Surrogate-model predictions

surrogate HSE06 gives interstitial Cu and substitutional Re on the Ti site on neighbouring sites in rutile TiO2 [P42/mnm] (remark: shallow levels aren't counted) a thermodynamic charge transition level (+2/+1) from the valence band of 2.85 eV.

ML-estimated HSE06 predicts that chlorine replacing an arsenic atom beside substitutional calcium on the gallium sublattice in zinc-blende GaAs (remark: shallow levels aren't counted) has a transition level above valence band (+1/-1) of 1.25 eV.

ML-predicted DFT-HSE06 gives the vanadium interstitial paired with P substituting for Si in zircon-type hafnium silicate (remark: shallow levels aren't counted) a transition level above valence band (+4/+3) of 1.98 eV.

ML-HSE06 predicts that a complex of interstitial F and an extra, interstitial N atom in 4H-SiC (remark: shallow levels aren't counted) has a thermodynamic charge transition level (+1/0) from the valence band of 0.92 eV.

surrogate HSE06 gives interstitial Li next to interstitial Mn in B1 MgO (remark: shallow levels aren't counted) a transition level above valence band (+1/0) of 5.61 eV.

ML-estimated HSE06 predicts that the nearest-neighbour configuration of P on the Ga sublattice and the C_Ga substitutional defect in wurtzite GaN [P63mc] (remark: shallow levels aren't counted) has an energy of the +3/+1 transition above the valence band top of 2.26 eV.

estimated HSE06 gives the Ag_Sn-H_i complex in rutile SnO2 (remark: shallow levels aren't counted) a thermodynamic charge transition level (+1/0) from the valence band of 0.52 eV.

ML-HSE06 gives an extra, interstitial Si atom beside an extra, interstitial Fe atom in diamond cubic Si [Fd-3m] (remark: shallow levels aren't counted) a (+2/+1) level measured from the valence band maximum of 0.15 eV.

ML-HSE06 predicts that a complex of K in place of one Si atom and Sn at a Si site in α-quartz SiO2 (remark: shallow levels aren't counted) has a transition level above valence band (0/-1) of 1.86 eV.

surrogate HSE06 predicts that Br on O's site next to Li on Hf's site in monoclinic HfO2 (remark: shallow levels aren't counted) has a ε(+2/0) referenced to the valence band edge of 1.03 eV.

surrogate HSE06 gives Al on Ga's site next to Te on O's site in crystalline InGaZnO4, with Ga and Zn ordered in rows (remark: shallow levels aren't counted) a +4/+2 ionization level above the VBM of 0.45 eV.

surrogate HSE06 gives a nearest-neighbor pair of an oxygen interstitial and a B_i interstitial in zinc-blende BAs (remark: shallow levels aren't counted) a thermodynamic charge transition level (+1/0) from the valence band of 1.07 eV.

surrogate HSE06 predicts that lithium in place of one cerium atom paired with a Na_Ce substitution in ceria (CeO2) (remark: shallow levels aren't counted) has a -1/-2 level, VBM-referenced of 1.16 eV.

ML-estimated HSE06 gives a Li_Al substitution next to an aluminum vacancy in α-Al2O3 [R-3c] (remark: shallow levels aren't counted) a transition level for +3/+2 relative to the VBM of 0.08 eV.

ML-predicted HSE06 gives a nearest-neighbor pair of a F atom at an interstitial site and a Mn atom occupying a B site in h-BN [P63/mmc] (remark: shallow levels aren't counted) a transition level for -1/-2 relative to the VBM of 4.6 eV.

ML-estimated HSE06 gives the nearest-neighbour pair of a single Ni interstitial and an empty Al lattice site in wurtzite AlN [P63mc] (remark: shallow levels aren't counted) a thermodynamic -2/-3 level above the valence band of 4.61 eV.

ML-predicted HSE06 predicts that a nearest-neighbor pair of a Cr_i interstitial and Pd at a Ge site in SiGe, ordered as zinc blende (the real alloy is random) (remark: shallow levels aren't counted) has a +1/0 level relative to the VBM of 0.24 eV.

ML-HSE06 gives the nearest-neighbour pair of an interstitial O atom and S substituting for N in β-Si3N4 [P63/m] (remark: shallow levels aren't counted) a transition level above valence band (-1/-3) of 5.61 eV.

ML-estimated HSE06 gives Se on O's site next to Si on In's site in bixbyite In2O3 (remark: shallow levels aren't counted) a +7/+5 ionization level above the VBM of 0.29 eV.

ML-HSE06 predicts that interstitial O beside Zr replacing a Mo atom in 2H-MoS2 [P63/mmc] (remark: shallow levels aren't counted) has a thermodynamic -1/-2 level above the valence band of 0.33 eV.

ML-predicted HSE06 predicts that calcium in place of one lanthanum atom next to phosphorus substituting for lanthanum in rhombohedral LaAlO3 (remark: shallow levels aren't counted) has a +3/+2 charge-state transition energy above the VBM of 0.02 eV.

ML-estimated HSE06 gives C at a site normally held by O directly beside a single C atom replacing O in bixbyite Y2O3 (remark: shallow levels aren't counted) a thermodynamic -1/-2 level above the valence band of 4.86 eV.

estimated HSE06 gives the Ga_P substitutional defect paired with one C atom in an interstitial position at nearest-neighbour distance in zinc-blende InP (remark: shallow levels aren't counted) a ε(+2/+1) above the valence band maximum of 0.35 eV.

estimated HSE06 predicts that C on Zn's site next to a vacancy of Se in zinc-blende ZnSe [F-43m] (remark: shallow levels aren't counted) has a transition level above valence band (+4/+2) of 0.23 eV.